intermetallic NbMnHfPd (No. 119) by ML-r2SCAN -> incompressibility 143 GPa
O8 Te2 Ti1 (No. 2) by ML-r2SCAN+U+rVV10 -> incompressibility 111 GPa
Fe1 In1 K1 O5 Pa1 Se1 (No. 159) by ML-r2SCAN -> incompressibility 75 GPa
F1 In1 O1 (No. 92) by ML-r2SCAN -> incompressibility 136 GPa